Estimated by a model fitted to DFT

Fm-3m BaF2(110) on P63/mmc K3Bi(0001) was studied in ML-predicted r2SCAN+rVV10, where its work of separation equals 0.4 J/m².
I41/amd Mo2N(101) on R-3m BaTiF6(11-20) was studied in ML-predicted r2SCAN+rVV10 (remark: this method failed a lab check: work of separation), where its work of separation equals 1 J/m².
a film of tetragonal TiAl3(101) on tetragonal ZrSiS(001) was studied in ML-predicted r2SCAN+rVV10, where its work of separation equals 1.5 J/m².
Within ML-predicted r2SCAN+rVV10, I4/m Hf5Te4(110) on Fm-3m CaO(100) (remark: this method failed a lab check: work of separation) is found to have a work of separation of 0.6 J/m².
a film of hexagonal LaGa2(0001) on body-centered cubic Nb(110) was studied in ML-predicted r2SCAN+rVV10, where its work of separation equals 3.5 J/m².
Ru(0001) on B-terminated ReB2(0001) was studied in ML-predicted r2SCAN+rVV10 (remark: this method has passed no lab check, and failed one on pairs that react), where its work of separation equals 4 J/m².
Within ML-predicted r2SCAN+rVV10, La(111) on LiYF4(112) (remark: this method failed a lab check: a work of adhesion's change between two substrates) is found to have a work of separation of 0.7 J/m².
Within ML-predicted r2SCAN+rVV10, a film of cubic Ir(100) on tetragonal TiAlN2(001) [rock salt (100)] is found to have a work of separation of 4.1 J/m².
Ca(001) on TiB(210) (FeB structure) was studied in ML-predicted r2SCAN+rVV10 (remark: this method has passed no lab check, and failed one on pairs that react), where its work of separation equals 2 J/m².
a film of tetragonal TiGa3(101) on orthorhombic ZrGe2(010) was studied in ML-predicted r2SCAN+rVV10, where its work of separation equals 2.7 J/m².
P4/nmm InBi(001) on C2/m Nb2Se(001) was studied in ML-predicted r2SCAN+rVV10, where its work of separation equals 0.6 J/m².
a film of B1 LiF(100) on matlockite-type PbBrF(001) was studied in ML-predicted r2SCAN+rVV10, where its work of separation equals 0.2 J/m².
Within ML-predicted r2SCAN+rVV10, a film of L12 ThRh3(111) on rhombohedral InF3(01-12) (remark: this method failed a lab check: work of separation) is found to have a work of separation of 1.8 J/m².
Bi(0001) on V-terminated V3Si(001) was studied in ML-predicted r2SCAN+rVV10 (remark: this method has passed no lab check, and failed one on pairs that react), where its work of separation equals 1.8 J/m².
a film of cubic TiRu(110) on monoclinic Ir4Si5(001) was studied in ML-predicted r2SCAN+rVV10, where its work of separation equals 4 J/m².
a film of inverse perovskite Ti3AlN(100) on monoclinic SrBi2O4(100) was studied in ML-predicted r2SCAN+rVV10 (remark: this method failed a lab check: work of separation), where its work of separation equals 0.7 J/m².